# A fitted model's guesses for known or invented materials

With ML-HSE, we obtain for orthorhombic LiCu3Ge4O10 in Pnma an estimated band gap of 2.32 eV. Calculations on monoclinic LaSeS in P21/c with ML-G0W0 with spin-orbit coupling yield an estimated band gap of 0.76 eV. With ML-HSE, we obtain for tetragonal Zr3Cu4 in I4/mmm an estimated band gap of 0.00 eV. Calculations on triclinic Y6Zn17MoO36 in P1 with ML-HSE yield an estimated band gap of 2.32 eV. Calculations on FrCuThSe3 in Cmcm with ML-HSE yield an estimated band gap of 2.58 eV. Calculations on rhombohedral NiSiO in R3m with ML-HSE yield an estimated band gap of 0.00 eV. With ML-HSE, we obtain for rhombohedral Be27PoS26 in R3m an estimated band gap of 2.82 eV. Calculations on orthorhombic Na2CuAlF7 in Imma with ML-HSE yield an estimated band gap of 4.63 eV. With ML-HSE, we obtain for tetragonal AgCuZnGeTe4 in I-4 an estimated band gap of 0.29 eV. With ML-HSE, we obtain for BiAs in C2/m an estimated band gap of 0.00 eV. Calculations on trigonal SnCl2F12 in P-3 with ML-HSE yield an estimated band gap of 5.13 eV. With ML-HSE, we obtain for monoclinic Hf2ThNi4As4 in Pm an estimated band gap of 0.00 eV. Calculations on monoclinic SmCr3Ir2O6 in C2/m with an ML model of an optimally tuned hybrid with spin-orbit coupling (remark: 4f levels left out) yield an estimated band gap of 0.91 eV. Calculations on rhombohedral Ba3Sr3Si4 in R3 with ML-HSE yield an estimated band gap of 0.39 eV. Calculations on ZnHf3O7 in Cc with ML-HSE yield an estimated band gap of 5.51 eV. Calculations on Li5AgPI2Br in R-3m with ML-HSE yield an estimated band gap of 2.46 eV. Calculations on orthorhombic SrLaInO4 in Pca21 with ML-GW (G₀W₀@r²SCAN) yield an estimated band gap of 4.77 eV. With ML-HSE, we obtain for rhombohedral Ge4SSe3 in R-3m an estimated band gap of 0.29 eV. With ML-HSE, we obtain for LaSc2O4 in Cmcm an estimated band gap of 0.00 eV. Calculations on triclinic Mg8Zn8Rh16BiSb31 in P1 with ML-HSEsol yield an estimated band gap of 0.05 eV. Calculations on NaZn2InTe4 in I-4 with ML-HSE yield an estimated band gap of 1.82 eV. With ML-HSE, we obtain for orthorhombic In6TeH8SeO3 in Pmn21 an estimated band gap of 1.70 eV. With ML-HSE, we obtain for Ca2AlAg2BiTe6 in P21/m an estimated band gap of 1.13 eV. With ML-GW (G₀W₀@r²SCAN), we obtain for Sr4Ca6Si3Ge2O20 in Pc an estimated band gap of 6.81 eV. With ML-GW (G₀W₀@r²SCAN), we obtain for orthorhombic NaAl3Si2N6 in Pmc21 an estimated band gap of 5.98 eV. With ML-HSE, we obtain for monoclinic TiAgSnI2Br4 in C2 an estimated band gap of 2.02 eV. Calculations on Er3Al5O12 garnet with ML-HSE (remark: 4f levels left out) yield an estimated band gap of 6.50 eV. With ML-HSE, we obtain for monoclinic LiCeCl4 in P2/m an estimated band gap of 4.28 eV. Calculations on trigonal SrMgFe4O8 in P-31m with ML-HSE yield an estimated band gap of 4.31 eV. Calculations on triclinic CH6Br3MnP in P1 with ML-HSE yield an estimated band gap of 4.63 eV. With ML-HSE, we obtain for tetragonal Ga2GeTe in I-42d an estimated band gap of 1.08 eV. With ML-PBE0, we obtain for triclinic C8H11N5O3 in P-1 an estimated band gap of 4.82 eV.